Estimated by a model fitted to DFT

estimated r2SCAN+rVV10 run on CdF2(110) (Fm-3m) covered by InOF(100) (Fddd) finished: work of separation = 1.12 J/m²
estimated r2SCAN+rVV10 run on PtGe(011) (Pnma) covered by Pt(111) (Fm-3m) finished: work of separation = 3.05 J/m²
estimated r2SCAN+rVV10 run on NbPd3(001) (I4/mmm) covered by CuS(0001) (P6_3/mmc) finished: work of separation = 2.84 J/m²
estimated r2SCAN+rVV10 run on B(01-12) (R-3m) covered by TiGe2(111) (Fddd) (remark: this method failed a lab check: work of separation) finished: work of separation = 2.69 J/m²
estimated r2SCAN+rVV10 run on KMgF3(100) (Pm-3m) covered by Pd7Se2(001) (P2_1/c) (remark: this method failed a lab check: work of separation) finished: work of separation = 0.5 J/m²
estimated r2SCAN+rVV10 run on InSe(0001) (P6_3/mmc) covered by Ru4Si3(001) (Pnma) (remark: this method failed a lab check: work of separation) finished: work of separation = 0.76 J/m²
estimated r2SCAN+rVV10 run on Ta(110)/GeO2(101) (rutile structure) interface (remark: this method failed a lab check: a work of adhesion's change between two substrates) finished: work of separation = 4.96 J/m²
estimated r2SCAN+rVV10 run on Li2Te(111) (Fm-3m) covered by ScRh3(110) (Pm-3m) (remark: this method failed a lab check: work of separation) finished: work of separation = 1.58 J/m²
estimated r2SCAN+rVV10 run on MoO2(100) (P2_1/c) covered by Pd3B(001) (Pnma) finished: work of separation = 1.49 J/m²
estimated r2SCAN+rVV10 run on Cmce CoGe2(111) on I4/mmm Pt2Si(112) finished: work of separation = 2.55 J/m²
estimated r2SCAN+rVV10 run on NbIr3(110) (Pm-3m) covered by TaN(10-11) (P-62m) finished: work of separation = 4.17 J/m²
estimated r2SCAN+rVV10 run on Cu3Al(021) (Pmmn) covered by Hf3Si2(111) (P4/mbm) finished: work of separation = 3.15 J/m²
estimated r2SCAN+rVV10 run on Ta(100) (Im-3m) covered by CuSe2(010) (Pnnm) finished: work of separation = 4.12 J/m²
estimated r2SCAN+rVV10 run on La2Pd2O5(110) (P4_2/m) covered by MoO2(010) (P2_1/c) (remark: this method failed a lab check: work of separation) finished: work of separation = 1.52 J/m²
estimated r2SCAN+rVV10 run on P-62m CaAgP(0001) on P42/mbc PdSe(100) finished: work of separation = 1.6 J/m²
estimated r2SCAN+rVV10 run on Fm-3m LaMg3(110) on P6/mmm TaB2(10-11) finished: work of separation = 2.56 J/m²
estimated r2SCAN+rVV10 run on SrTiO3(110) (Pm-3m) covered by YScO3(001) (Pnma) finished: work of separation = 3 J/m²
estimated r2SCAN+rVV10 run on Pm-3m ZrRh3(100) on Pnnm FeAs2(101) (remark: this method failed a lab check: work of separation) finished: work of separation = 3.57 J/m²
estimated r2SCAN+rVV10 run on MgS(100) (Fm-3m) covered by LaAlO3(01-12) (R-3c) finished: work of separation = 1.12 J/m²
estimated r2SCAN+rVV10 run on Co(0001)/MoSi-terminated Mo3Si(001) (A15 structure) interface (remark: this method has passed no lab check, and failed one on pairs that react) finished: work of separation = 4.48 J/m²
estimated r2SCAN+rVV10 run on InN(0001)B (P6_3mc) covered by Mg2Si(111) (Fm-3m) finished: work of separation = 1.93 J/m²
estimated r2SCAN+rVV10 run on AlP(110) (F-43m) covered by MgGeO3(110) (C2/c) finished: work of separation = 0.72 J/m²
estimated r2SCAN+rVV10 run on HfGe2(021) (Cmcm) covered by VIr3(110) (Pm-3m) finished: work of separation = 3.97 J/m²
estimated r2SCAN+rVV10 run on ScAl3(111) (Pm-3m) covered by MnSb(10-10) (P6_3/mmc) finished: work of separation = 1.61 J/m²